Surrogate-model predictions

compound  symmetry  case  functional  remark  result
θ-Al2O3  -  Si replacing an Al atom next to Si substituting for O  surrogate HSE06  shallow levels aren't counted  ε(+5/+3) above the valence band maximum 1.47 eV
α-quartz SiO2  -  Ga on Si's site next to interstitial Be  ML-estimated HSE06  shallow levels aren't counted  location of ε(+1/-1) above the valence band edge 6.12 eV
argutite (GeO2)  -  Co at an interstitial site with substitutional Te on the O site as its nearest neighbour  estimated HSE06  -  charge-conserving binding energy for Te_O(0) + Co_i(+2) → Te_O–Co_i(+2) 0.31 eV
wurtzite AlN  -  nearest-neighbor pair of a Mn_i interstitial and Mg in place of one Al atom  estimated HSE06  shallow levels aren't counted  +3/+2 level relative to the VBM 0.28 eV
InGaZnO4  P2/m  La on Zn's site next to a vacancy of O, an ordered alloy  ML-estimated HSE06  shallow levels aren't counted  +3/+1 thermodynamic level below the CBM 0.8 eV
β-Si3N4  -  single Li interstitial immediately neighbouring the Br_N substitutional defect  ML-estimated HSE06  shallow levels aren't counted  ε(+1/-1) − E_V 4.4 eV
bulk hexagonal BN  -  Cl on N's site next to S on N's site  surrogate HSE06  shallow levels aren't counted  transition level above valence band (+2/+1) 2.66 eV
zinc-blende GaAs  -  Re_Ga-Si_Ga pair  ML-estimated HSE06  shallow levels aren't counted  ε(+1/0) − E_V 0.99 eV
zinc-blende CdTe  -  nearest-neighbor pair of Sn in place of one Cd atom and Sn on the Cd site  ML-HSE06  shallow levels aren't counted  E(+2/0) − E_VBM 0.93 eV
wurtzite ZnO  -  interstitial Cu atoms in charge state +2  estimated r2SCAN  -  activation energy for migration 0.6 eV
4H-SiC  -  nearest-neighbor pair of a Cu_i interstitial and a vacant silicon site  estimated HSE06  -  binding energy (positive if they attract) (v_Si(-2) + Cu_i(-1) → v_Si–Cu_i(-3)) 4.1 eV
monoclinic ZrO2  -  complex of an extra O atom between lattice sites and the Li interstitial at nearest-neighbour separation  ML-HSE06  shallow levels aren't counted  ε(+2/+1) referenced to the valence band edge 0.71 eV